Machine-learning estimates for known or invented materials

Within ML-r2SCAN, ScHfAgNi (space group P4mm) is found to have a plasma frequency of 4.28 eV. Within ML-r2SCAN, MnIrSb (space group F-43m) is found to have a plasma frequency of 5.05 eV. the Zr-Nb-Pd compound ZrNbPd6 (space group P4/mmm, no. 123) was studied in ML-r2SCAN, where its plasma frequency equals 3.20 eV. Li4Ga5Si2 (space group Cmce) was studied in ML-r2SCAN, where its plasma frequency equals 3.92 eV. lanthanum nickel germanide (LaNi9Ge2) (space group I4_1/amd, no. 141) was studied in ML-r2SCAN, where its plasma frequency equals 2.50 eV. Sc2Rh3Pb2 (space group P4/mmm) was studied in ML-r2SCAN, where its plasma frequency equals 3.67 eV. the Rb-Ce-Ga-Pt compound Rb2CeGa12Pt10 (space group P4/mmm, no. 123) was studied in ML-r2SCAN, where its plasma energy in r2SCAN equals 3.93 eV. Within ML-r2SCAN, Mn27Al8Cr9Ga15Sn5 (space group R3, no. 146) is found to have a plasma frequency of 1.78 eV. Within ML-r2SCAN, the Sr-Ir compound Sr3Ir (space group Pnma, no. 62) is found to have a plasma frequency of 2.11 eV. the Sr-Cd-Pb compound SrCdPb (space group P6_3mc, no. 186) was studied in ML-r2SCAN, where its plasma frequency equals 1.35 eV. the W-Ru compound W5Ru (space group Pmmn, no. 59) was studied in ML-r2SCAN, where its plasma frequency equals 5.52 eV. Within ML-r2SCAN, W2Ir5In (space group Amm2) is found to have a plasma frequency of 3.29 eV. Within ML-r2SCAN, hafnium aluminum tin carbide (Hf4AlSnC3) (space group P6_3/mmc, no. 194) is found to have a plasma frequency of 3.99 eV. the K-Tl-Pb compound KTlPb (space group Imma, no. 74) was studied in ML-r2SCAN, where its plasma frequency equals 4.35 eV. Within ML-r2SCAN, Ca2Sn2Ge5Pt3 (space group Pnnm, no. 58) is found to have a plasma frequency of 3.47 eV. Cu5As2S7 (space group Cmc2_1, no. 36) was studied in ML-r2SCAN, where its plasma frequency equals 1.58 eV. Within ML-r2SCAN, the Mg-Ag-Sn compound Mg5Ag6Sn (space group Cmmm, no. 65) is found to have a plasma frequency of 6.14 eV. Ca2NbBa3As4 (space group Cmcm) was studied in ML-r2SCAN, where its plasma frequency equals 0.97 eV. Within ML-r2SCAN, hafnium bismuth zirconium oxide (Hf2BiZrO6) (space group P2_1/c, no. 14) is found to have a plasma frequency of 2.36 eV. the Li-Fe-Ni compound LiFe3Ni12 (space group P4/mmm, no. 123) was studied in ML-r2SCAN, where its plasma frequency equals 5.61 eV. Within ML-r2SCAN, Ti2Ni2Cu2MgGa (space group I-4, no. 82) is found to have a plasma frequency of 3.08 eV. Mg2SnP3Pd12 (space group R-3m, no. 166) was studied in ML-r2SCAN, where its plasma frequency equals 3.54 eV. Within ML-r2SCAN, the Mg-Ti-Al-Pt compound Mg2TiAl11Pt3 (space group Pm-3m, no. 221) is found to have a plasma frequency of 3.71 eV. Within ML-r2SCAN, scandium copper germanide (ScCuGe) (space group P-3m1, no. 164) is found to have a plasma frequency of 2.16 eV. CaGaCuGePt (space group I4/mmm, no. 139) was studied in ML-r2SCAN, where its plasma frequency equals 5.57 eV. BeFe3Ni2Sn5W2 (space group R-3m) was studied in ML-r2SCAN, where its plasma frequency equals 2.23 eV. Within ML-r2SCAN, yttrium zinc selenide (Y2ZnSe) (space group Cmcm, no. 63) is found to have a plasma frequency of 3.10 eV. Within ML-r2SCAN, LaNb4Al5Si (space group Pm-3m) is found to have a plasma frequency of 3.11 eV. lanthanum platinum iodide (La5Pt4I) (space group P4/mmm, no. 123) was studied in ML-r2SCAN, where its plasma frequency equals 3.75 eV. Within ML-r2SCAN, the Nb-Zn-In compound NbZn2In (space group Pbam, no. 55) is found to have a plasma frequency of 4.19 eV. Within ML-r2SCAN, the Mg-Co-Hf compound MgCoHf (space group R-3m, no. 166) is found to have a plasma frequency of 2.86 eV. the Ga-Al compound Ga3Al11 (space group Immm, no. 71) was studied in ML-r2SCAN, where its plasma frequency equals 8.96 eV.